Estimates, from a fitted model

Columns: ML-estimated Young's modulus [GPa]; ML-estimated shear modulus [GPa]; ML-estimated thermal conductivity [W/(m K)]; ML-estimated bulk modulus K [gigapascals]
Be<sub>0.4</sub>Sr<sub>0.6</sub>O = 137, 55, 3.13, 105
Ti<sub>0.99</sub>Nd<sub>0.01</sub>C<sub>0.961</sub> = 454, 190, 40.7, 241
Ce0.9Tm0.1Sn3 = 70, 26.5, 20.6, 59
Mg3Sb0.05As1.45Bi0.49Te0.01 = 52, 20.1, 1.45, 50
Zr<sub>5.108</sub>Ge<sub>0.433</sub>Si<sub>1.732</sub>Ir<sub>0.727</sub> = 198, 77, 9.7, 134
Nb<sub>4.17</sub>Co<sub>8.83</sub> = 293, 105, 17.1, 227
TiLaCAs = 150, 59, 4.79, 110
P63/mmc Ta1.93Mn1.07 = 247, 91, 16.5, 222
Ba2BiPO6 = 84, 32.8, 1.21, 68
MgCaTi2SnO8 = 213, 81, 2.19, 157
Ga<sub>6</sub>As = 84, 33.3, 17.0, 55
BaAs<sub>6</sub>SiTi<sub>6</sub>In<sub>3</sub> = 130, 52, 1.89, 88
Nd<sub>2</sub>WP<sub>2</sub> = 134, 52, 3.83, 104
SnMnGe = 113, 43.8, 10.1, 71
Bi3Ho2Na = 55, 21.5, 14.6, 48.8
Nd2Ge2O7 = 148, 56, 2.21, 133
Ti<sub>4</sub>VB<sub>4</sub>N (Fm-3m, no. 225) = 462, 193, 40.7, 239
Cu<sub>2.576</sub>Al<sub>1.364</sub>Ni<sub>0.0576</sub>Co<sub>0.0024</sub> = 150, 55, 75, 126
Ti<sub>0.88</sub>Hf<sub>0.12</sub>N (Fm-3m, no. 225) = 452, 188, 44.3, 296
Sc<sub>1.4</sub>Yb<sub>0.6</sub>Si<sub>2</sub>O<sub>7</sub> = 204, 72, 5.1, 162
Nb2RuC = 300, 115, 28.1, 257
Cr<sub>0.97</sub>V<sub>0.03</sub> (Im-3m, no. 229) = 279, 116, 34.6, 156
Tb3Co0.77Si3.23 = 162, 65, 4.06, 99
NbN0.784O0.196 = 357, 140, 30.1, 276
Te<sub>6</sub>Fe (P6<sub>3</sub>/mmc, no. 194) = 42.0, 16.6, 2.97, 26.6
ScGaCO = 238, 97, 8.4, 165
TaTiNbVCrN<sub>5</sub> (Fm-3m, no. 225) = 388, 156, 8.2, 272
Li2Ni2O3 = 123, 47.2, 7.6, 108
Na<sub>4</sub>Ge<sub>5</sub>Se<sub>12</sub> = 24.8, 9.5, 1.13, 19.5
Ti<sub>0.585</sub>Zr<sub>0.065</sub>Ta<sub>0.11</sub>V<sub>0.24</sub>C = 454, 190, 17.4, 250
Ce<sub>2</sub>MgZrO<sub>6</sub> (P2<sub>1</sub>/c, no. 14) = 201, 78, 2.97, 146
NdMn1.2Co0.8Si2 = 187, 75, 11.9, 110